Neural-network predictions (not calculations)

According to ML-r2SCAN+rVV10, SrN2O6(111)/Ru(10-11) (remark: this method failed a lab check) has a work of separation of 1.71 J/m².
At the ML-r2SCAN+rVV10 level, AuZn5Te8 in P-1, No. 2 shows a formation energy of -0.31 eV per atom.
According to ML-r2SCAN meta-GGA, Sr8ZnIn3Ru4O24 in P-1, No. 2 (remark: without LO-TO splitting) has a highest zone-center phonon frequency of 773 cm⁻¹.
According to ML-r2SCAN+rVV10 with HSE06 band edges, HfB12(100) on a cubic C(100) substrate (remark: this method failed a lab check) has an electron barrier of 4.52 eV.
According to ML-r2SCAN with HSE06 band edges, Y_Ca in calcium selenogallate (CaGa2Se4) in Fddd, No. 70 (at the chemical potential limit most favorable to the defect) (remark: further charges may be stable) has a formation energy with Fermi level in mid gap of 0.29 eV.
At the ML-r2SCAN+U level, Tl2TiO3 in C2/c, No. 15 shows a hole mass of 1.29 m_e.
According to ML-r2SCAN meta-GGA, Fe67Ni26N7 glass (at.%) (remark: a learned potential made the glass) has a density of 7.81 g/cm³.
At the ML-r2SCAN with HSE06 band edges level, Mg_Cu in copper cadmium tin selenide (Cu2CdSnSe4) in I-4, No. 82 (at the chemical potential limit most favorable to the defect) (remark: further charges may be stable) shows a formation energy with Fermi level in mid gap of 0.18 eV.
According to ML-r2SCAN+rVV10, NdOF in P4/nmm has a bulk modulus of 133 GPa.
According to ML-r2SCAN+rVV10, amorphous Si53B21Mo17Mg9 oxide (remark: a learned potential made the glass) has a density of 2.77 g/cm³.
According to ML-r2SCAN meta-GGA, CuAuAl2Te4 in I-4, No. 82 (temperature: 300) has a mean lattice thermal conductivity with one isotope of each element at 300 K by the Boltzmann equation in r2SCAN of 1.26 W/(m K).
According to ML-HSE06 hybrid DFT, the Cs2PdCr2S8 (101) surface in C2/c, No. 15 (from the bulk band edges) has an ionization potential of 5.49 eV.
According to ML-r2SCAN+rVV10, WB(001)/La2BiO2(103) (remark: this method failed a lab check) has a work of separation of 1.66 J/m².
According to ML-r2SCAN+rVV10, TiN(001) on fluorite-structured BaF2(110) (remark: this method failed a lab check) has a work of separation of 0.59 J/m².
According to ML-r2SCAN+rVV10, Si71C18H11 glass (density 2.095 g/cm³) (remark: a learned potential made the glass) has a formation energy of 0.29 eV/atom.
At the ML-r2SCAN meta-GGA level, La3Pd3Sn in Cmcm, No. 63 shows an estimated band gap of 0.00 eV.
At the ML-r2SCAN+rVV10 with HSE06 band edges level, Pm-3m TiRu(110) on R3c LiNbO3(11-20) (remark: this method failed a lab check) shows an electron barrier of 0.79 eV.
At the ML-HSE06 hybrid DFT level, Va_Se in Sc2O2Se in P63/mmc, No. 194 (remark: further charges may be stable) shows a transition level above valence band (+1/0) of 1.85 eV.
According to ML-r2SCAN meta-GGA, the (001) surface of Ba5Au2In in I4/mcm has a work function of 2.88 eV.
According to ML-r2SCAN meta-GGA, Ge2WO5 in P-43m, No. 215 has a bulk modulus of 16.2 GPa.
According to ML-HSE06 hybrid DFT, CdThN2 in P63/mmc, No. 194 has an estimated band gap of 2.30 eV.
According to ML-HSE06 hybrid DFT, LaAg5S4 in C2/m, No. 12 has an electronic permittivity of 7.20.
At the ML-r2SCAN meta-GGA level, LuIr2Si in I41/amd, No. 141 shows a shear modulus of 77 GPa.
At the ML-r2SCAN+rVV10 level, CaBe4ZnSn2Se8 in I-4, No. 82 shows a hole mass of 0.66 m_e.